Properties predicted by machine learning (not simulated directly)

According to an ML model of a dielectric-dependent hybrid + SOC, β-AlIn0.5Ga0.5O3/β-Al1.25In0.5Ga0.25O3, coherently strained to (010)-oriented β-Al0.25In0.25Ga1.5O3 (remark: this method failed a lab check) has a hole barrier from the first layer into the second of 0.1 eV.

According to an ML model of a dielectric-dependent hybrid + SOC, NaNbO3/Na0.5Ag0.5TaO3, coherently strained to (001)-oriented CaTiO3 (remark: this method failed a lab check) has a hole barrier from the first layer into the second of -0.9 eV.